At the ML-r2SCAN level, Zr₃₀Sb₂As₃S₁₀ in Pnnm shows an intraband plasma frequency of 1.85 eV. According to ML-r2SCAN, Ta5Ag6B2Pd6W in Immm has a bulk modulus of 181 GPa. According to ML-r²SCAN+rVV10, C2/m Ni3Sn4(001) on R-3m Bi2Te2Se(0001) (remark: this method failed a lab check) has an ideal work of separation (W_sep) of 0.57 J/m². According to ML-r2SCAN, Ba3Sn2Ga2 in Immm (remark: without LO-TO splitting) has a highest-frequency Γ mode without LO–TO splitting of 219 cm^-1. According to ML-r2SCAN, the Zn₃Ni₄Pt (103) surface in P4/mmm has a surface energy γ of 1.80 J/m². According to ML-HSE06, bismuth sulphide in R3̄m has an electronic contribution to the dielectric constant of 11.3. At the ML-r²SCAN+rVV10 with HSE06 band edges level, Cu (001)/BaWO₄ (101) shows a Schottky barrier Φ_n of 2.44 eV. According to ML-r2SCAN, the dilute limit of V doping in columbium in P6₃/mmc has a ΔH_sol (elemental solute reference) of 0.24 eV. At the ML model of a learned potential level, non-crystalline (TiO₂)₀.₆₃(GeO₂)₀.₃₇ shows a ρ of 3.93 g cm⁻³. At the ML-r2SCAN level, Sr₂GeAs₂ in P2₁/c shows a static dielectric constant of 15.7. According to ML-r2SCAN, amorphous Ca46Mg13Zr33Zn8 (remark: a learned potential made the glass) has a per-atom formation energy of 0.15 eV per atom. According to ML-r²SCAN+rVV10, Ru₇B₃ (0001) (P6₃mc)/HfSiO₄ (110) (I4₁/amd) (remark: this method failed a lab check) has an ideal work of separation (W_sep) of 1.39 J/m². According to ML-r2SCAN, the Pb₃In₂Y (111) surface in Cmmm has a surface energy γ of 0.47 J/m². According to ML-r2SCAN, a solid solution of thallium in cobalt at a temperature of 900 K has a segregation free energy at grain boundaries (ΔF_seg) of -0.90 eV. According to ML-r²SCAN+rVV10, Ag₁₂Cu₃Ta₅S₈ in I4/mmm has a formation energy from the elements of -0.39 eV per atom. According to ML-DD-RSH-CAM, Br replacing O (Br_O) in cubic zinc dioxide (remark: further charges may be stable) has a (−/0) level relative to the valence band maximum of 3.22 eV. According to ML-r2SCAN, SnCuPdHf in F4̄3m has a predicted bandgap energy of 0.00 eV. According to ML-PBEsol, MnOSb in Pnma has an intrinsic resistivity at 300 K of 53 uOhm cm. At the ML-r2SCAN level, Sc3Ga3Fe3Cu5Ge5 in Pm shows an intraband plasma frequency of 1.92 eV. According to ML-r2SCAN, the Ir₅Zr₂GeB₂ (111) surface in P4/mbm has an E_vac − E_F of 4.32 eV. According to ML-r²SCAN, quasi-harmonic to first order, Sc₂₀Zr₁₀GeN₂₈ in Fm3̄m has an α_V/3 at room temperature (r2SCAN) of 7.8 ×10⁻⁶ K⁻¹. At the ML-r²SCAN on a learned potential's paths level, Agᵢ migration in Ag₂Cu in P6₄22 (path: the easiest) shows a migration barrier E_m of 0.03 eV. According to ML-r²SCAN with HSE06 band edges, Hf replacing Ta (Hf_Ta) in V₆Ta₆Sc₂O₃₃ in P2₁ (in the growth that favours it most) (remark: further charges may be stable) has a formation energy for E_F in the middle of the band gap of 0.66 eV. At the ML-r²SCAN+rVV10 level, non-crystalline (TiO₂)₀.₆₅₃(TeO₂)₀.₂₉₅(Nb₂O₅)₀.₀₅₃ (remark: a learned potential made the glass) shows a ρ of 4.50 g cm⁻³.